Learned estimates of DFT results for materials that may not exist

InTeO4 (Cc) by ML-r²SCAN => effective mass of holes 3.4 mₑ
MnIn2F8 (C2/m) by ML-r2SCAN+U => effective mass of holes 9.4 mₑ
Bi2Te3 (P6_3/mmc) by ML-r²SCAN => effective mass of holes 0.40 mₑ
NdBiO4 (P21/c) by ML-r²SCAN => effective mass of holes 4.6 mₑ
Si3O4 (P4/nmm) by ML-r²SCAN => effective mass of holes 1.03 mₑ
Sr2WSeN4O2 (P-1) by ML-r²SCAN => effective mass of holes 2.87 mₑ
AgAlF6 (R-3) by ML-r²SCAN => effective mass of holes 8.7 mₑ
FrRbBr2 (R-3m) by ML-r2SCAN+rVV10 => effective mass of holes 3.5 mₑ
YAsO3 (P6_3/mmc) by ML-r²SCAN => effective mass of holes 1.35 mₑ
Mg3ZnGa8O16 (P-4m2) by ML-r²SCAN => effective mass of holes 3.3 mₑ
SrZr2F10 (Cmmm) by ML-r²SCAN => effective mass of holes 9.5 mₑ
CePH (P-4m2) by ML-r²SCAN => effective mass of holes 1.04 mₑ
Sr2ErNbO6 (R-3) by ML-r²SCAN => effective mass of holes 2.77 mₑ
WMo2S6 (P3m1) by ML-r2SCAN+rVV10 => effective mass of holes 0.88 mₑ
K2CdZr3S8 (R3m) by ML-r2SCAN+rVV10 => effective mass of holes 1.05 mₑ
SrFe2Nb2O9 (Fmm2) by ML-r2SCAN+U => effective mass of holes 2.66 mₑ
Cs3TaSe4 (Pnma) by ML-r2SCAN+rVV10 => effective mass of holes 3.9 mₑ
Zn3FeSe4 (P-43m) by ML-r²SCAN => effective mass of holes 3.20 mₑ
Rb2K2BeSb2 (R-3m) by ML-r2SCAN+rVV10 => effective mass of holes 2.45 mₑ
LaZrSbO6 (Pna21) by ML-r²SCAN => effective mass of holes 5.8 mₑ
CuScHfS4 (Imma) by ML-r²SCAN => effective mass of holes 0.66 mₑ
K2ZrI5Br (I4mm) by ML-r2SCAN+rVV10 => effective mass of holes 0.85 mₑ
Rb2Re3S6 (C2/c) by ML-r2SCAN+rVV10 => effective mass of holes 1.57 mₑ
Zr3Zn3Sn5C3N6O3 (P2_1) by ML-r²SCAN => effective mass of holes 0.66 mₑ
Sr3Y2O6 (P4_2/m) by ML-r2SCAN+rVV10 => effective mass of holes 3.22 mₑ
SrBiBS4 (P2_1/m) by ML-r2SCAN+rVV10 => effective mass of holes 1.06 mₑ
H7C8IO2F7 (C2) by ML-r2SCAN+rVV10 => effective mass of holes 8.9 mₑ
C17H12Br2O3 (Cc) by ML-r2SCAN+rVV10 => effective mass of holes 9.3 mₑ
GaP3O9 (C2/c) by ML-r2SCAN+U => effective mass of holes 6.8 mₑ
Ba2Gd(BiO3)2I (P2_1/m) by ML-r²SCAN => effective mass of holes 1.60 mₑ
SrHPO4 (P1) by ML-r²SCAN => effective mass of holes 9.1 mₑ
RbNa6NpO6 (R-3m) by ML-r²SCAN => effective mass of holes 26.1 mₑ